Estimates, from a fitted model

For each compound: ML-estimated mean atomic volume [Å³/atom]; ML-estimated bulk modulus K [GPa]; ML-estimated formation energy [eV/atom]; ML-estimated highest zone-centre phonon frequency [cm⁻¹]; ML-estimated melting point [kelvin]
V2P2H6C2ClO10: 10.7, 42.2, -1.63, 2901, 845
SiC4Br2F9: 16.9, 7.6, -1.60, 1520, 279
InH5O5Br3N: 15.3, 14.0, -0.71, 3338, 421
B4AsF9: 14.9, 7.9, -2.56, 1390, 295
KTaN2: 17.6, 72, -1.02, 921, 1626
Sr2Co3Te2O2: 18.8, 61, -1.37, 507, 1483
Cs2RbLuF6: 22, 31.8, -3.57, 433, 1248
KCr2As1.4P0.6H6C2O10: 11.8, 31.6, -1.42, 2700, 814
TlRb2Br3: 39, 13.3, -1.61, 101, 733
KAs2Br3O13: 15.6, 25.8, -0.51, 928, 611
COICl: 26, 7.7, -0.44, 1780, 321
TiCrPO: 12.4, 139, -1.72, 554, 1786
Nb3Ga0.32Sn0.68: 18.1, 173, -0.19, 232, 1973
Dy0.99Y0.01As: 24, 86, -1.64, 176, 2820
Ba2TlPbO5: 17.5, 91, -1.90, 595, 1514
In4Na3: 26, 29.7, -0.18, 201, 672